Estimated by a model fitted to DFT

According to ML-predicted r2SCAN+rVV10, SiGe(110) covered by SrZn₂P₂(10-11) has an ideal work of separation (W_sep) of 0.88 J/m2.
According to ML-predicted r2SCAN+rVV10, Pnnm CuSe2(010) on Im-3m W(111) has an ideal work of separation (W_sep) of 3.61 J/m2.
At the ML-predicted r2SCAN+rVV10 level, TiNiSn(110) covered by PrB₆(111) (remark: this method failed a lab check: work of separation) shows an ideal work of separation (W_sep) of 2.31 J/m2.
According to ML-predicted r2SCAN+rVV10, Os(0001) covered by Zr₉S₂(001) has an ideal work of separation (W_sep) of 4.67 J/m2.
At the ML-predicted r2SCAN+rVV10 level, Fm-3m Au(111) on Fm-3m NdS(100) shows an ideal work of separation (W_sep) of 1.75 J/m2.
According to ML-predicted r2SCAN+rVV10, Ti₅Si₃(10-10) covered by Pb(111) has an ideal work of separation (W_sep) of 2.35 J/m2.
At the ML-predicted r2SCAN+rVV10 level, Ti₂AlN(0001) covered by Co₂Si(100) shows an ideal work of separation (W_sep) of 5.41 J/m2.
According to ML-predicted r2SCAN+rVV10, Nb₂GaC(0001) covered by Cu₂GeTe₃(010) has an ideal work of separation (W_sep) of 2.86 J/m2.
According to ML-predicted r2SCAN+rVV10, TbPO₄(110) covered by AuSn₄(001) (remark: this method failed a lab check: work of separation) has an ideal work of separation (W_sep) of 0.41 J/m2.
According to ML-predicted r2SCAN+rVV10, SrBi₂O₄(100) covered by TiAlN₂(001) [rock salt (100)] (remark: this method failed a lab check: work of separation) has an ideal work of separation (W_sep) of 0.88 J/m2.
At the ML-predicted r2SCAN+rVV10 level, cubic CdS(110) covered by Nb₄O₅(100) (remark: this method failed a lab check: work of separation) shows an ideal work of separation (W_sep) of 1.87 J/m2.
According to ML-predicted r2SCAN+rVV10, PtCoO₂(01-12) covered by BaNb₄O₆(100) has an ideal work of separation (W_sep) of 3.09 J/m2.
At the ML-predicted r2SCAN+rVV10 level, MgMoN₂(10-10) covered by ZrSi(001) (remark: this method failed a lab check: work of separation) shows an ideal work of separation (W_sep) of 1.59 J/m2.
At the ML-predicted r2SCAN+rVV10 level, NaO(10-10) covered by hexagonal BN(0001) shows an ideal work of separation (W_sep) of 0.46 J/m2.
At the ML-predicted r2SCAN+rVV10 level, Ag₂ZnSiO₄(010) covered by Au(111) (remark: this method failed a lab check: work of separation) shows an ideal work of separation (W_sep) of 1.29 J/m2.
According to ML-predicted r2SCAN+rVV10, F-43m AlP(111)A on F-43m ZnS(111)A has an ideal work of separation (W_sep) of 1.25 J/m2.
According to ML-predicted r2SCAN+rVV10, P21/m ZrTe3(001) on I4/mmm ZrAl3(101) has an ideal work of separation (W_sep) of 1.37 J/m2.
According to ML-predicted r2SCAN+rVV10, LuPO₄(100) covered by NbFeSb(110) has an ideal work of separation (W_sep) of 1.21 J/m2.
At the ML-predicted r2SCAN+rVV10 level, AgCu₂PS₄(010) covered by CaAg(010) (remark: this method failed a lab check: work of separation) shows an ideal work of separation (W_sep) of 1.73 J/m2.
According to ML-predicted r2SCAN+rVV10, CaO₂H₂(0001) covered by CaMg₂As₂(0001) has an ideal work of separation (W_sep) of 0.7 J/m2.
According to ML-predicted r2SCAN+rVV10, Bi(0001) covered by Nb₅N₆(0001) has an ideal work of separation (W_sep) of 1.52 J/m2.
According to ML-predicted r2SCAN+rVV10, Mg₂GeO₄(111) covered by Pd₃Te₂(021) (remark: this method failed a lab check: work of separation) has an ideal work of separation (W_sep) of 1.26 J/m2.
At the ML-predicted r2SCAN+rVV10 level, Cu₂O(110) covered by HfS₃(001) shows an ideal work of separation (W_sep) of 1.09 J/m2.
According to ML-predicted r2SCAN+rVV10, P-62m TaN(10-10) on Pbam Bi2Al4O9(010) (remark: this method failed a lab check: work of separation) has an ideal work of separation (W_sep) of 2.11 J/m2.